Estimated by a model fitted to DFT

Within ML-predicted r2SCAN+rVV10, NbIr3 (100) on an AgScSe2 (10-10) substrate (remark: this method failed a lab check: work of separation) is found to have a work of separation of 2.59 J/m².

Rb3AuO (110) on a Bi2Al4O9 (010) substrate was studied in ML-predicted r2SCAN+rVV10, where its work of separation equals 1.21 J/m².

Within ML-predicted r2SCAN+rVV10, P-421c Pd4S(110) on Pm-3m YbHg(100) is found to have a work of separation of 3.71 J/m².

Within ML-predicted r2SCAN+rVV10, Dy (10-10) on a NdSe2 (100) substrate (remark: this method failed a lab check: work of separation) is found to have a work of separation of 1.77 J/m².

Pbam Y4C5(100) on R-3m Ge4As2Te7(0001) was studied in ML-predicted r2SCAN+rVV10 (remark: this method failed a lab check: work of separation), where its work of separation equals 1.18 J/m².

the Sn (100)/Ca-ended CaZrO3 (010) interface was studied in ML-predicted r2SCAN+rVV10 (remark: this method failed a lab check: a work of adhesion's change between two substrates), where its work of separation equals 0.69 J/m².

Cu (100) on a Xe (111) substrate was studied in ML-predicted r2SCAN+rVV10 (remark: this method failed a lab check: work of separation), where its work of separation equals 0.27 J/m².

Within ML-predicted r2SCAN+rVV10, Ag2F (10-10) on a MnIr (101) substrate is found to have a work of separation of 2.28 J/m².